Approximate values from a learned model for real and hypothetical materials.

compound & theory & remark & result \\
\hline
In₀.₅₆₂₅Ga₀.₄₃₇₅As₀.₅P₀.₅/In₀.₆₂₅Ga₀.₃₇₅As₀.₆₂₅Sb₀.₃₇₅ on a (110) GaSb substrate & ML-HSE06 + spin-orbit coupling & this method failed a lab check & valence-band edge of In₀.₅₆₂₅Ga₀.₄₃₇₅As₀.₅P₀.₅ above that of In₀.₆₂₅Ga₀.₃₇₅As₀.₆₂₅Sb₀.₃₇₅ -0.29 eV \\
AlAs0.125Sb0.875/In0.6875Ga0.3125P0.6875Sb0.3125 on InP(001) & ML-HSE06 + spin-orbit coupling & this method failed a lab check & conduction-band edge of In₀.₆₈₇₅Ga₀.₃₁₂₅P₀.₆₈₇₅Sb₀.₃₁₂₅ above that of AlAs₀.₁₂₅Sb₀.₈₇₅ -0.54 eV \\